I4/mmm Pt2Si(112) contact on C222_1 Y3TaO7(100), fit 2 | ML-r²SCAN+rVV10 with HSE06 band edges (remark: this method failed a lab check) | φ_Bn 2.66 eV
Cmcm FeAl6(100) contact on F-43m ZnS(110) | ML-r²SCAN+rVV10 with HSE06 band edges (remark: this method failed a lab check) | φ_Bn 1.30 eV
P63/mmc Ru(0001) on P4/nmm BaHfN2(001), fit 2 | ML-r²SCAN+rVV10 with HSE06 band edges (remark: this method failed a lab check) | φ_Bn 1.60 eV
Im-3m Na(110) contact on Pnma GeS(100) | ML-r²SCAN+rVV10 with HSE06 band edges (remark: this method failed a lab check) | φ_Bn 0.33 eV